# Estimates from a network trained on simulations for known or invented materials

When a-Ge₃₂S₃₄Si₃₄ is calculated with ML-r²SCAN (remark: a learned potential made the glass), the zero-frequency dielectric constant is 12.4. We ran ML-r²SCAN on Rb7Au5O2 (Immm) (remark: without LO-TO splitting) and found that its highest-frequency Γ mode without LO–TO splitting is 601 cm⁻¹. When N-site S (S_N) in calcium nitride fluoride (Fd3̄m, #227) is calculated with ML-r²SCAN with HSE06 band edges (remark: further charges may be stable), the (0/+1) level relative to the valence band maximum is 2.74 eV. We ran ML-LDA on ordered Zr₁.₅Ti₁.₅F (I4/mcm, #140) and found that its E_form is -1.24 eV atom⁻¹. We ran ML-r²SCAN+rVV10 with HSE06 band edges on In-site Pu (Pu_In) in GaInAg₂Te₄ (I4̄, #82) (remark: further charges may be stable) and found that its (0/+1) level relative to the valence band maximum is 0.04 eV. When SrHgF6 (P-1) is calculated with ML-r²SCAN, the shear elastic modulus is 16.2 GPa. We ran an ML model of a learned potential on amorphous Si77La16Fe7 oxynitride with 40% N and found that its volumetric mass density is 3.50 g/cm³. When F-43m CdTe(110) on Cmc21 HfGeTe4(010) is calculated with ML-r²SCAN+rVV10 with HSE06 band edges, the VBO (CdTe relative to HfGeTe₄) is -0.64 eV.